Estimates for ideal, clean interfaces

Calculations on P63/mcm Ti5Si3(0001) on P63/mmc PdTe(0001) with estimated r2SCAN+rVV10 yield a work of separation of 4.22 J/m².
Calculations on cubic TaIr3(100) with a cubic TiIr3(111) overlayer with estimated r2SCAN+rVV10 yield a work of separation of 5.95 J/m².
Calculations on high-temperature hexagonal BaAl2O4(0001) with an orthorhombic perovskite GdGaO3(110) overlayer with estimated r2SCAN+rVV10 yield a work of separation of 2.51 J/m².
With estimated r2SCAN+rVV10, we obtain for trigonal Ge2As2Te5(0001) with a tetragonal Pd4S(110) overlayer (remark: this method failed a lab check: work of separation) a work of separation of 1.96 J/m².